Estimates only: a machine-learned model predicted what each named method would give, and no value below is a calculation or measurement. Some random noise has been added.

System: RuAl(110) bonded to β-YF3-type YF3(111) with a sheet density of 5.9e14 S atoms per cm² in between (remark: this method failed a lab check: a work of adhesion's change between two substrates); functional: ML-r2SCAN+rVV10; relaxed separation energy per unit area: 0.6 J/m2.
The ML-r2SCAN relaxed separation work (lower of the values for leaving the impurity on the film or on the substrate) for Na(110) on polar orthorhombic hafnia-type ZrO2(210) with 11.2 atoms of Cl per square nanometre where the two meet (remark: not checked against measurements) is 1.31 J/m².
For the relaxed film-substrate work of separation of the Nb(110)/rutile-type MgF2(101) junction incorporating 1.3e15 Cl atoms per square centimetre (remark: this method failed a lab check: a work of adhesion's change between two substrates), ML-r2SCAN+rVV10 yields about 0.5 J/m2.
Checked the ML-r2SCAN+rVV10 relaxed adhesion energy (work per area to split the interface, minimized over which surface keeps the impurity) for the Pt(001)/rutile-type IrO2(110) boundary decorated with a sheet density of 8.0e14 H atoms per cm² (remark: this method has passed no lab check, and failed one on pairs that react) and got about 1.18 J/m2.
The ML-r2SCAN value of the work of separation for the Ag(001)/Fe2P-type Pd2Si(11-21) interface after the addition of a sheet density of 8.5e14 F atoms per cm² (remark: not checked against measurements) is 0.5 J/m².
Q: What is the ML-r2SCAN+rVV10 relaxed separation work (lower of the values for leaving the impurity on the film or on the substrate) for an interface holding 1.2e15 atoms/cm² of F between CoAl(110) and WSi-ended W5Si3(110) (W5Si3 structure) (remark: this method has passed no lab check, and failed one on pairs that react)? A: about 0.9 J/m².
Going by ML-r2SCAN+rVV10, the relaxed work of separation (cost per unit area of detaching the film, with the impurity on the more favourable face) for a layer of CoAl(110) on a substrate of rutile-type TiO2(101) with 1.3e15 atoms/cm² of C sandwiched between them (remark: this method failed a lab check: a work of adhesion's change between two substrates) should be about 0.40 J/m².
The ML-r2SCAN data give the work of separation for the W(110)-on-TaN-ended ε-Fe2N-type Ta2N(10-11) interface carrying 3.5e14 O atoms per square centimetre (remark: not checked against measurements) as 2.41 J/m².
ML-r2SCAN puts the relaxed separation work for Mo(110) bonded to Mo-ended SrMoO3(001) (cubic perovskite structure) with 8.0e14 atoms/cm² of S in between (remark: not checked against measurements) at 1.0 J/m².
The interfacial work of separation for the Sr(111)/N-ended Ta2N(-12-11) (ε-Fe2N structure) interface with an amount of S equivalent to 1.43 ML (remark: not checked against measurements), according to ML-r2SCAN, is about 0.4 J/m2.
With the ML-r2SCAN+rVV10 functional, the separation energy per unit area (after relaxation, impurity kept on the side that minimizes the energy) for NiAl(110) in contact with YB2(10-11) (aluminium diboride structure) across an interface containing O at 0.31 monolayer coverage (remark: this method has passed no lab check, and failed one on pairs that react) works out to 0.8 J/m2.
Question: For an interface holding 6.9e14 atoms/cm² of C between CuZn(110) and C40-type TaSi2(11-21) (remark: not checked against measurements), what is the relaxed interfacial work of separation in ML-r2SCAN? Answer: 1.9 J/m².
